Q: What does ML-DD-RSH-CAM give for a N monovacancy in C₅H₃AgN₆ (P2₁/c, #14) (remark: further charges may be stable)?
A: The (+1/0) charge transition level above the VBM is 2.10 eV.

Q: What does an ML model of a dielectric-dependent hybrid+SOC give for the YInO₃/GaScO₃ heterojunction, strained to La₀.₅Bi₀.₅Al₀.₅Sc₀.₅O₃ (001) (remark: this method failed a lab check)?
A: The VBO (first layer − the second layer) is 0.35 eV.

Task: estimate the ML-RPBE result for the (210) surface of Zr2CaSn3 (Pcca).
Answer: adsorption energy of CH₃ calculated with the RPBE functional 0.41 eV

Task: estimate the ML-r2SCAN+rVV10 result for Zn₃CaSr₃Ba₂As₆ (Cmc2₁, #36) (remark: without LO-TO splitting).
Answer: highest phonon wavenumber at q = 0 (without LO–TO splitting) 230 cm^-1